Estimated by a model fitted to DFT

compound	symmetry	system	method	pair binding energy (I_N(+2) + Ga_i(+3) → I_N–Ga_i(+5)) [eV]
wurtzite GaN	P63mc	I on N's site next to interstitial Ga	ML-predicted HSE06	-1.93